Compound & Symmetry & System & Method & Remark & (1+/0) donor level above the valence band [eV] \\
\hline
BaWO4 & P21/c & C on O's site & ML-DD-RSH-CAM & further charges may be stable & 4.16 \\
trigonal ordered MoSe$_{0.5}$S$_{1.5}$ & P3m1, #156 & F incorporated on the S sublattice (F$_{\mathrm{S}}$) & ML-hybrid DFT (HSE06) & further charges may be stable & 0.55 \\
C8H6Mn2O6S3 & P21/m & Ni on H's site & ML-r2SCAN with HSE06 band edges & further charges may be stable & 0.70 \\
triclinic gold scandium oxide (Au$_3$ScO$_6$) & P$\bar{1}$, #2 & Zr incorporated on the Sc sublattice (Zr$_{\mathrm{Sc}}$) & ML-hybrid DFT (HSE06) & further charges may be stable & 1.91 \\
CaBi2HfO6 & R3 & Nb on Hf's site & ML-hybrid DFT (HSE06) & further charges may be stable & 3.19 \\
Ag4HgSi2S7 & Cc & Sr on Ag's site & ML-hybrid DFT (HSE06) & further charges may be stable & 1.98 \\
orthorhombic magnesium gallium fluoride (MgGaF$_5$) & C222$_1$, #20 & Er incorporated on the Mg sublattice (Er$_{\mathrm{Mg}}$) & ML-r2SCAN with HSE06 band edges & further charges may be stable; 4f levels left out & 7.01 \\
rhombohedral HgGa$_4$Sb$_4$Te & R3m, #160 & Mn incorporated on the Hg sublattice (Mn$_{\mathrm{Hg}}$) & ML-hybrid DFT (HSE06) & further charges may be stable & 0.01 \\
monoclinic strontium phosphide (SrP$_3$) & C2/m, #12 & interstitial Zn atom (Zn$_{\mathrm{i}}$) & ML-r2SCAN+rVV10 with HSE06 band edges & further charges may be stable & 0.74 \\
orthorhombic barium bismuth oxide (Ba$_2$Bi$_2$O$_5$) & Ima2, #46 & K incorporated on the Ba sublattice (K$_{\mathrm{Ba}}$) & ML-r2SCAN with HSE06 band edges & further charges may be stable & 0.01 \\
orthorhombic barium metaniobate & Pbam, #55 & Cl incorporated on the O sublattice (Cl$_{\mathrm{O}}$) & ML-r2SCAN with HSE06 band edges & further charges may be stable & 3.65 \\
chalcopyrite In$_{0.5}$Ga$_{0.5}$As & - & interstitial Li atom (Li$_{\mathrm{i}}$) & ML-hybrid DFT (HSE06) & further charges may be stable & 0.87 \\
monoclinic RbLa(NH$_2$)$_4$ & C2/c, #15 & Sr incorporated on the Rb sublattice (Sr$_{\mathrm{Rb}}$) & ML-r2SCAN with HSE06 band edges & further charges may be stable & 4.05 \\
chalcopyrite CuBS$_2$ & - & Cr incorporated on the Cu sublattice (Cr$_{\mathrm{Cu}}$) & ML-hybrid DFT (HSE06) & further charges may be stable & 1.05 \\
cubic potassium tin telluride (K$_2$SnTe$_3$) & P2$_1$3, #198 & Te on the Sn site (Te$_{\mathrm{Sn}}$) & ML-hybrid DFT (HSE06) & further charges may be stable & 0.45 \\
tetragonal ZnSAs$_2$ & I$\bar{4}$m2, #119 & As vacancy (V$_{\mathrm{As}}$) & ML-r2SCAN with HSE06 band edges & further charges may be stable & 0.46 \\
beta-triboron silicide & - & P incorporated on the Si sublattice (P$_{\mathrm{Si}}$) & ML-r2SCAN with HSE06 band edges & further charges may be stable & 1.75 \\
tetragonal strontium difluoride & P4/nmm, #129 & F interstitial (F$_{\mathrm{i}}$) & ML-DD-RSH-CAM & further charges may be stable & 2.22 \\
rhombohedral ordered Ga$_{0.5}$Al$_{0.5}$P & R3m, #160 & S incorporated on the P sublattice (S$_{\mathrm{P}}$) & ML-hybrid DFT (HSE06) & further charges may be stable & 2.27 \\
rhombohedral ordered CdSe$_{0.2}$S$_{0.8}$ & R3m, #160 & Sm incorporated on the Cd sublattice (Sm$_{\mathrm{Cd}}$) & ML-hybrid DFT (HSE06) & further charges may be stable; 4f levels left out & 1.68 \\
orthorhombic ordered Mg$_{0.75}$Hg$_{0.25}$Te$_{0.5}$Se$_{0.5}$ & Pmn2$_1$, #31 & Mg interstitial (Mg$_{\mathrm{i}}$) & ML-r2SCAN+rVV10 with HSE06 band edges & further charges may be stable & 1.84 \\
monoclinic calcium niobium oxide (Ca$_4$Nb$_2$O$_9$) & P2$_1$/c, #14 & La incorporated on the Ca sublattice (La$_{\mathrm{Ca}}$) & ML-r2SCAN with HSE06 band edges & further charges may be stable & 4.41 \\
SiO2 & P3221 & N on O's site & ML-PBE0 & further charges may be stable & 1.78 \\
orthorhombic Na$_5$BO$_4$ & I222, #23 & Si incorporated on the B sublattice (Si$_{\mathrm{B}}$) & ML-DD-RSH-CAM & further charges may be stable & 5.20 \\